Surrogate-model predictions for real and hypothetical materials.

Pb₂Ti₈CsCl₂₄ (space group P2₁/c) by ML-r²SCAN+U+rVV10 and HSE06 → static relative permittivity 10.0
LaCrO4 (space group I-4) by ML-r²SCAN+U and HSE06 → static relative permittivity 16.7
RaHfP₂O₈ (space group C2/m) by ML-r²SCAN → static relative permittivity 11.4
SnAg₂MgSe₂S₂ (space group C2) by ML-r²SCAN and r²SCAN+rVV10 → static relative permittivity 9.2
ordered SrTe₀.₅Se₀.₁₂₅S₀.₃₇₅ (space group P4₁2₁2) by ML-r²SCAN and r²SCAN+rVV10 → static relative permittivity 11.0
WMnO₆ (space group R3) by ML-r²SCAN+U, with HSE06's ε∞ → static relative permittivity 26.2
ordered W₀.₅Mo₀.₅S₁.₅Se₀.₅ (space group P3m1) by ML-r²SCAN and r²SCAN+rVV10 → static relative permittivity 11.6
Sc₂OS₂ (space group Cmc2₁) by ML-r²SCAN → static relative permittivity 18.9
Nd₆SrBa₂O₁₂ (space group P4/n) by ML-r²SCAN → static relative permittivity 24.4
YLaTeO₆ (space group P3̄1c) by ML-r²SCAN → static relative permittivity 15.0
PbCu₂CaGeTe₄ (space group F222) by ML-r²SCAN+rVV10 → static relative permittivity 53.0
TcK₂Cl₆ (space group P3̄m1) by ML-r²SCAN and HSE06 → static relative permittivity 7.0
Ru₇Co₃Fe₇Ti₇O₄₆ (space group I4̄) by ML-r²SCAN+U and HSE06 → static relative permittivity 41.4
Al₃LuSr₂B₄O₁₄ (space group Ccc2) by ML-r²SCAN → static relative permittivity 8.4
MgTiTeO6 (space group P312) by ML-PBEsol+U → static relative permittivity 17.4
KTaS₂O₈ (space group C2/m) by ML-r²SCAN and HSE06 → static relative permittivity 7.9